# Approximate values from a learned model

We ran ML-DFT (r2SCAN) on YMg10Ag2 (Fmmm) and found that its resistivity–mean free path product along the worst axis is 17.0 ×10⁻¹⁶ Ω m².
We ran ML-DFT (r2SCAN) on Ni5Cu2Zn5 (C2/m) and found that its resistivity–mean free path product along the worst axis is 13.8 ×10⁻¹⁶ Ω m².
We ran ML-DFT (r2SCAN) on MnCo6Pt5 (Cmmm) and found that its resistivity–mean free path product along the worst axis is 12.7 ×10⁻¹⁶ Ω m².
When TaPd5Zn4 (P4/mmm) is calculated with ML-DFT (r2SCAN), the resistivity–mean free path product along the worst axis is 14.8 ×10⁻¹⁶ Ω m².
We ran ML-DFT (r2SCAN) on W8Se3 (C2/m) and found that its resistivity–mean free path product along the worst axis is 71 ×10⁻¹⁶ Ω m².
We ran ML-r2SCAN+rVV10 on Cu2GeSbSe4 (I4/mmm) and found that its resistivity–mean free path product along the worst axis is 28.2 ×10⁻¹⁶ Ω m².
When YHf6Ge4 (R-3m) is calculated with ML-DFT (r2SCAN), the resistivity–mean free path product along the worst axis is 30.3 ×10⁻¹⁶ Ω m².
We ran ML-DFT (r2SCAN) on Y4Fe5As2N3 (Pmm2) and found that its resistivity–mean free path product along the worst axis is 150 ×10⁻¹⁶ Ω m².
When Ti4MoRu3 (P4/mmm) is calculated with ML-DFT (r2SCAN), the resistivity–mean free path product along the worst axis is 14.9 ×10⁻¹⁶ Ω m².
We ran ML-r2SCAN+rVV10 on Ni2CrSe6 (C2/m) and found that its resistivity–mean free path product along the worst axis is 63 ×10⁻¹⁶ Ω m².
We ran ML-DFT (r2SCAN) on La2YAu2Zn2Si4 (Immm) and found that its resistivity–mean free path product along the worst axis is 27.6 ×10⁻¹⁶ Ω m².
When SrYMgNbAs2N2 (P2/m) is calculated with ML-DFT (r2SCAN), the resistivity–mean free path product along the worst axis is 433 ×10⁻¹⁶ Ω m².